At the ML-r²SCAN+rVV10 shifted to the HSE06 gap level, rhombohedral RbLuCl6 in R-3m shows a refractive index in the long-wavelength limit of 1.73.

At the ML-r²SCAN+U shifted to the HSE06 gap level, triclinic MgNi2(PO4)2 in P1 shows a refractive index in the long-wavelength limit of 1.70.

At the ML-r²SCAN shifted to the HSE06 gap level, triclinic Y11Ga20AsO48 in P1 shows a refractive index in the long-wavelength limit of 1.94.

At the ML-r²SCAN+U shifted to the HSE06 gap level, orthorhombic Cd2SiO2(TaO3) in Pbam shows a refractive index in the long-wavelength limit of 2.44.

According to ML-r²SCAN+rVV10 shifted to the HSE06 gap, tetragonal Zn8TeSe2S5 in P-42m has a refractive index in the long-wavelength limit of 2.41.

At the ML-r²SCAN+rVV10 shifted to the HSE06 gap level, orthorhombic Zn5Ag2SnTeSe4S3 in Imm2 shows a refractive index in the long-wavelength limit of 2.63.

At the ML-r²SCAN+rVV10 shifted to the HSE06 gap level, CuNbCO5 in P21/c shows a refractive index in the long-wavelength limit of 2.20.

At the ML-r²SCAN+rVV10 shifted to the HSE06 gap level, Tl4SnS3 in I4/mcm shows a refractive index in the long-wavelength limit of 3.67.

At the ML-r²SCAN shifted to the HSE06 gap level, rhombohedral LiIn(CO3)2 in R-3 shows a refractive index in the long-wavelength limit of 1.71.

According to ML-r²SCAN+U shifted to the HSE06 gap, orthorhombic SrW2As4 in Pmmn has a refractive index in the long-wavelength limit of 3.99.

At the ML-r²SCAN+rVV10 shifted to the HSE06 gap level, monoclinic Rb2CeYS4 in P2/m shows a refractive index in the long-wavelength limit of 2.01.

At the ML-r²SCAN+U shifted to the HSE06 gap level, trigonal CoInCrF6 in P3m1 shows a refractive index in the long-wavelength limit of 1.67.

According to ML-r²SCAN+U shifted to the HSE06 gap, triclinic Ba2Li12MnCr4As8O35 in P-1 has a refractive index in the long-wavelength limit of 1.77.

At the ML-r²SCAN+rVV10 shifted to the HSE06 gap level, orthorhombic RbMn2Br5 in Immm shows a refractive index in the long-wavelength limit of 1.87.

At the ML-r²SCAN shifted to the HSE06 gap + spin-orbit coupling level, Tl2PbCl4 in I4/mmm shows a refractive index in the long-wavelength limit of 2.03.

According to ML-r²SCAN shifted to the HSE06 gap, triclinic Y16CoW7O48 in P1 has a refractive index in the long-wavelength limit of 2.20.

According to ML-r²SCAN shifted to the HSE06 gap + spin-orbit coupling, orthorhombic BaRaTe2 in Pnnm has a refractive index in the long-wavelength limit of 2.30.

According to ML-r²SCAN+rVV10 shifted to the HSE06 gap, monoclinic Ge4H2Cl2N2S in P21/c has a refractive index in the long-wavelength limit of 2.22.

At the ML-r²SCAN+rVV10 shifted to the HSE06 gap level, orthorhombic VH15C17O3 in I222 shows a refractive index in the long-wavelength limit of 1.82.

According to ML-r²SCAN+rVV10 shifted to the HSE06 gap, trigonal Sr2CdZnO2Te2 in P3m1 has a refractive index in the long-wavelength limit of 2.34.

According to ML-r²SCAN shifted to the HSE06 gap, monoclinic NaYbGe2O6 in C2/c has a refractive index in the long-wavelength limit of 1.65.

At the ML-r²SCAN+rVV10 shifted to the HSE06 gap level, triclinic Ta(NF6)F4 in P-1 shows a refractive index in the long-wavelength limit of 1.490.

At the ML-r²SCAN+rVV10 shifted to the HSE06 gap level, C12H12ClZrP2O3 in P-1 shows a refractive index in the long-wavelength limit of 1.85.

At the ML-r²SCAN+rVV10 shifted to the HSE06 gap level, Ba2SrSb2 in Pc shows a refractive index in the long-wavelength limit of 2.90.

According to ML-r²SCAN shifted to the HSE06 gap, tetragonal CaTa2O6 (calcium metatantalate) in P42/mnm has a refractive index in the long-wavelength limit of 2.09.

At the ML-r²SCAN shifted to the HSE06 gap level, monoclinic CoK3F9 in Pm shows a refractive index in the long-wavelength limit of 1.71.

According to ML-r²SCAN shifted to the HSE06 gap, Ga9Sb2IO20F4 in C2221 has a refractive index in the long-wavelength limit of 1.91.

According to ML-r²SCAN shifted to the HSE06 gap, Cs2KReO4 in I-4 has a refractive index in the long-wavelength limit of 1.85.

At the ML-r²SCAN shifted to the HSE06 gap level, GeCd(AsO4)2 in I-4m2 shows a refractive index in the long-wavelength limit of 1.85.

According to ML-r²SCAN+rVV10 shifted to the HSE06 gap, Ga2TeS2 in I41md has a refractive index in the long-wavelength limit of 2.47.

At the ML-r²SCAN+rVV10 shifted to the HSE06 gap level, monoclinic MgMnSb2O4Br2 in C2/m shows a refractive index in the long-wavelength limit of 2.11.

According to ML-r²SCAN+U shifted to the HSE06 gap, CrTaO4 in I41md has a refractive index in the long-wavelength limit of 2.20.